Properties predicted by machine learning for known or invented materials (not calculations):

At the ML-r²SCAN level, the Si(001)–ZrCr2 interface shows an interface energy of -0.16 J/m². According to ML-r²SCAN, LuSbSe3 (space group C2/m) has an electronic permittivity of 9.5. At the ML-HSE06+SOC level, the junction between ZnMgS (6.25% Zn) and AlP, strained to GaAs0.25P0.75 (110) (remark: this method failed a lab check) shows an electron barrier from the first layer into the second of -0.46 eV. At the ML-r2SCAN+rVV10 level, a-(In2O3)0.309(ZnO)0.529(Al2O3)0.088(Ga2O3)0.074 (remark: a learned potential made the glass) shows a Young's modulus of 105 GPa. At the ML-r2SCAN+rVV10 level, the monolayer h-BN/Ni(111) interface shows a unrelaxed work of separation of 0.79 J/m². At the ML-r2SCAN with hybrid band edges level, amorphous Zn2Ga2O5 on GaN (remark: a learned potential made the glass; this method failed a lab check) shows an electron barrier of -0.01 eV. According to ML-r²SCAN, NaTlSiF6 (space group P312) has a mean electron effective mass of 0.86 electron masses. According to ML-r2SCAN+rVV10, a dilute Ga solute in Sb (space group R-3m) has a heat of solution from its element of 0.24 eV. According to ML-r2SCAN with HSE06's shift, a-(La2O3)0.739(ZnO)0.261 (remark: a learned potential made the glass; this method failed a lab check) has a predicted Tauc gap of 4.62 eV. At the ML-HSE level, a (10-10)-oriented surface of caesium platinide (Cs2Pt) (space group P6_3/mmc) (from the bulk band edges) shows an ionization potential of 2.72 eV. At the ML-r2SCAN+rVV10 with HSE06 band edges level, the monolayer Bi2Se3/Hf(0001) interface (remark: this method failed a lab check) shows an electron barrier of -0.48 eV. According to ML-HSE, Na2W2O7 (space group Pnma) has an electronic permittivity of 4.13. According to ML-r2SCAN+rVV10 with HSE06 band edges, P-3m1 ZrTe2(0001) on Fm-3m HfO2(111), fit 2 (remark: this method failed a lab check) has an electron barrier of 2.75 eV. According to ML-r²SCAN, Fe3Tc on amorphous SiO2 (remark: a learned potential made the glass; this method failed a lab check) has an effective work function of 4.24 eV. According to ML-r2SCAN+rVV10, the interface between Cu3Au(111) and α-cristobalite-type SiO2(111) (remark: this method failed a lab check) has a work of separation of 0.63 J/m². According to ML-r2SCAN+rVV10 with HSE06 band edges, a Mg-for-In substitution in InSbS3 (space group Pnma) (in the growth that favours it most) (remark: further charges may be stable) has a formation energy with Fermi level in mid gap of 0.39 eV. At the ML-r²SCAN level, a (10-10)-oriented surface of magnesium metavanadate (MgV2O6) (space group P-3) (from the bulk band edges) shows an ionization potential of 8.86 eV. According to ML-r2SCAN+rVV10, YPu3S6 (space group C2/m) has a bulk modulus of 61 GPa. At the ML-r2SCAN+rVV10 level, the CuTe(001) (Pmmn)/Fe2B(101) (I4/mcm) interface (remark: this method failed a lab check) shows a work of separation of 1.21 J/m². At the ML-r²SCAN level, LuAl7Si16O40(O2)4 (space group P1) shows a mean lattice thermal conductivity with one isotope of each element at 300 K by the Boltzmann equation in r2SCAN of 7.4 W/(m K). At the ML-r²SCAN level, Bi2P3N7 (space group P-421m) shows a shear modulus of 83 GPa. According to ML-r²SCAN, Hf2TiSbB4 (space group P-6m2) has a shear modulus of 141 GPa. According to ML-r2SCAN+rVV10 with HSE06 band edges, a Zr3Te(100) (I-4) contact to Xe(100) (Fm-3m) (remark: this method failed a lab check) has an electron barrier of 1.64 eV. According to ML-r2SCAN+rVV10, CrH2Cl6 (space group P1) has a formation energy of -0.88 eV per atom. According to ML-r²SCAN, Sr4ZnC7 (space group P1) has an electronic permittivity of 6.50. At the ML-r²SCAN level, BaLi3U2S6 (space group C2/m) shows a formation energy of -1.83 eV per atom. According to ML-r2SCAN+rVV10, the LaRh(010) (Cmcm)/SiO2(01-11) (P3_221) interface (remark: this method failed a lab check) has a work of separation of 2.14 J/m². At the ML-r2SCAN+U+rVV10 and HSE06 level, C12H12BN8Tl (space group P-1) shows a static dielectric constant of 4.44. According to ML-GGA-PBEsol, CsSn4O8 (space group I4/m) has a predicted band gap of 0.00 eV. At the ML-r²SCAN level, crystalline Ni3Tc on amorphous Al2O3 with 7 O/nm² between them (remark: a learned potential made the glass; this method failed a lab check) shows an effective work function of 5.98 eV. At the ML-r²SCAN level, Mg3Al2CuBi6O18 (space group P4mm) shows a bulk modulus of 115 GPa. At the ML-r2SCAN+rVV10 with HSE06 band edges level, Fm-3m PtIn2(111) on R3m BaTiO3(11-20) (remark: this method failed a lab check) shows an electron barrier of 0.22 eV.